Machine-learning estimates, not calculations

surrogate HSE06 gives the first-neighbour pair formed by interstitial Fe and a single Te atom replacing Si in silicon (remark: shallow levels aren't counted) a distance of the +1/0 level below the conduction band of 0.25 eV.

ML-predicted r2SCAN predicts that substitutional Zn on the Ta sublattice diffusing with a Ta vacancy in rock-salt TaC has a migration barrier of 4.35 eV.

ML-estimated r2SCAN gives P migration by the interstitial mechanism in WSe2 in P63/mmc (bulk 2H, charge 0) an activation energy for migration of 1.02 eV.

ML-predicted HSE06 gives S on the P sublattice with W occupying one In site as its nearest neighbour in zinc-blende InP in F-43m a binding energy with the Fermi level at the conduction band's bottom of 0.5 eV.

ML-predicted HSE06 predicts that the nearest-neighbour configuration of a single B atom replacing Sn and interstitial Fe in α-SnO has a fixed-charge binding energy (q = +1) of 1.56 eV.

ML-HSE06 predicts that the nearest-neighbour pair of P on the Hf sublattice and one Cu atom in an interstitial position in HfO2 in Pca21 has a complex binding energy, P_Hf(-2) + Cu_i(-1) → P_Hf–Cu_i(-3) of 1.79 eV.

ML-HSE06 predicts that a complex of an Au_Ge substitution and bismuth in place of one germanium atom in SiGe, ordered as zinc blende (the real alloy is random) (remark: shallow levels aren't counted) has an energy of the +1/0 transition above the valence band top of 0.14 eV.

ML-estimated HSE06 gives a single Mg atom replacing Al and a single Fe interstitial side by side in wurtzite AlN an energy lowering upon pairing, Mg_Al(-1) + Fe_i(+1) → Mg_Al–Fe_i(0) of 0.89 eV.

ML-predicted HSE06 predicts that the O_i defect and K substituting for Al on neighbouring sites in α-Al2O3 (remark: shallow levels aren't counted) has a transition level above valence band (-1/-2) of 2.57 eV.

ML-HSE06 gives the 1NN complex of a single W atom replacing Mo with a single S interstitial in 2H-MoS2 in P63/mmc a binding energy (positive if they attract) (between neutral defects) of 0.21 eV.

estimated r2SCAN gives Ti-site Fe with an adjacent Ti vacancy, q = -5 in TiO2 in I41/amd (anatase) a hopping barrier for long-range diffusion of 2.02 eV.

estimated HSE06 gives C on O's site next to Na on La's site in hexagonal La2O3 (remark: shallow levels aren't counted) a transition level above valence band (-3/-4) of 4.18 eV.

surrogate HSE06 predicts that a complex of Ga at a Ge site and a Mn atom occupying a Ge site in tetragonal GeO2 (remark: shallow levels aren't counted) has an energy of the -1/-2 transition above the valence band top of 2.95 eV.

ML-estimated r2SCAN gives the 0 state of Ti_i in YOF (rhombohedral) a rate-limiting migration barrier of 1.6 eV.

estimated HSE06 predicts that a complex of Ti substituting for Sn and an extra, interstitial Ni atom in tetragonal rutile SnO2 (remark: shallow levels aren't counted) has a ε(+3/+2) referenced to the valence band edge of 0.06 eV.

ML-estimated HSE06 gives an empty Si lattice site immediately neighbouring an interstitial Na atom in 4H-SiC (remark: shallow levels aren't counted) a transition level for -1/-2 relative to the VBM of 2.03 eV.

ML-HSE06 predicts that O on C's site next to interstitial F in diamond (C) has a binding energy (positive if they attract) (O_C(+2) + F_i(-1) → O_C–F_i(+1)) of 5.27 eV.

ML-estimated HSE06 predicts that As on Ga's site next to Mo on Ga's site in monoclinic Ga2O3 (remark: shallow levels aren't counted) has a charge transition level (+4/+3) below the conduction band minimum of 2.77 eV.

ML-HSE06 predicts that the Cr_i defect as a nearest neighbour of the As_Si substitutional defect in α-quartz SiO2 has a binding energy for As_Si(+1) + Cr_i(+2) → As_Si–Cr_i(+3) of -2.12 eV.

estimated HSE06 gives a nearest-neighbor pair of interstitial potassium and a sulfur atom occupying an oxygen site in bixbyite Y2O3 a E_B (neutral) of 0.37 eV.

ML-predicted HSE06 predicts that Se on the P sublattice and Br substituting for P side by side in zinc-blende GaP (remark: shallow levels aren't counted) has a transition level for +2/+1 relative to the VBM of 1.23 eV.

ML-predicted HSE06 predicts that a complex of La at a site normally held by Ga and Ge occupying one Ga site at nearest-neighbour separation in wurtzite GaN has an energy released by the reaction Ge_Ga(+1) + La_Ga(0) → Ge_Ga–La_Ga(+1) of 0.11 eV.

ML-HSE06 predicts that the first-neighbour pair formed by Mg at a site normally held by Ga and the Zr_Ga substitutional defect in InGaZnO4 in P2/m (an ordered alloy) has a binding energy for all-neutral constituents of 3.07 eV.

ML-estimated HSE06 predicts that a complex of Lu on the Zr site and Lu substituting for Zr in monoclinic ZrO2 in P21/c (remark: shallow levels aren't counted) has a location of ε(0/-2) above the valence band edge of 1.16 eV.

surrogate HSE06 predicts that Al in place of one Hf atom paired with substitutional Be on the Zr sublattice in HfZrO4 in Pc (an ordered alloy) (remark: shallow levels aren't counted) has an energy of the -1/-3 transition above the valence band top of 1.77 eV.

estimated HSE06 predicts that substitutional C on the O site adjacent to substitutional Be on the In site in bixbyite In2O3 has a neutral binding energy of 3.78 eV.

ML-HSE06 gives the Al_Mg substitutional defect in the first coordination shell of the P_O substitutional defect in B1 MgO a binding energy evaluated at the conduction band's bottom of 1.03 eV.

estimated HSE06 gives the Al_Ge-Zn_Ge pair in germanium a complex binding energy, Al_Ge(-1) + Zn_Ge(-2) + 2 h⁺ → Al_Ge–Zn_Ge(-1) of -0.13 eV.

surrogate r2SCAN predicts that the Se_Te–V_Te complex with charge +1 in CdTe (zinc-blende) has a rate-limiting migration barrier of 1.45 eV.

surrogate HSE06 gives the Re_Zn-V_Zn pair in charge state -2 in zinc-blende ZnSe a long-range migration barrier of 1.78 eV.

estimated HSE06 predicts that the nearest-neighbour pair of the Li interstitial and Sn at a site normally held by Zn in wurtzite ZnO in P63mc has a binding energy of the pair in charge state +3 of -0.95 eV.

surrogate HSE06 gives the Ga vacancy paired with an O interstitial in zinc-blende GaSb (remark: shallow levels aren't counted) a distance of the -1/-2 level below the conduction band of 0.23 eV.